Learned estimates of DFT results for known or invented materials

| Compound | Space group | Theory | Result |
|---|---|---|---|
| Y2Al2Si | Cmcm | ML-r2SCAN | intraband plasma frequency 3.24 eV |
| (112)-oriented Nb4ZnGa surface | P4/mcc, tetragonal | ML-r2SCAN | WF 4.02 eV |